# Values estimated by a neural network for known or invented materials (not first-principles results)

Crystal & Space group & System & Theory & Remark & Result \\
\hline
BaLaAlSiO6 & F-43m & - & ML-r²SCAN, quasi-harmonic to first order & - & average linear CTE at room temperature (r2SCAN) 9.3 ppm/°C \\
CsCl-type CdEr(110) & - & - & ML-r²SCAN & - & electron work function 3.79 eV \\
CuPaTcBi & F-43m & - & ML-HSE & - & predicted band-gap energy 0.09 eV \\
interface between Pt3Zn and InAlP2 (001) & - & - & ML-r²SCAN with HSE06 band edges & this method failed a lab check & φ_Bn 1.15 eV \\
BaCu2AsP & I4mm & - & ML-HSE & - & predicted band-gap energy 0.00 eV \\
a-Te39Ge38As18S5 & - & - & ML-r²SCAN+rVV10 & a learned potential made the glass & mass density ρ_m 5.18 g cm⁻³ \\
NiAl (110)/Li3PO4 (110) (lithiophosphate type) & - & - & ML-r²SCAN+rVV10 & this method failed a lab check & work of separation 0.49 J m-2 \\
CuZn (110)/Si2N2O (110) (sinoite type) & - & - & ML-r²SCAN+rVV10 with HSE06 band edges & - & φ_Bn 4.17 eV \\
interface of BaxCa1−xTiO3 (x = 0.5) with BiScO3 grown on CaZr0.5Ge0.5O3(001) & - & - & an ML model of a dielectric-dependent hybrid + SOC & this method failed a lab check & band offset CBM(BiScO3) − CBM(Ba0.5Ca0.5TiO3) 1.01 eV \\
Ge3Ni & P4/mmm & Ge vacancy hopping, path: the easiest & ML-r²SCAN on a learned potential's paths & - & migration barrier E_m 0.35 eV \\
Na2O10Sr4 & P-1 & - & ML-r²SCANh & - & static dielectric constant κ 9.1 \\
GaNaTe4Zn2(001) & I-42m & - & ML-r²SCAN & - & E_vac − E_VBM 5.31 eV \\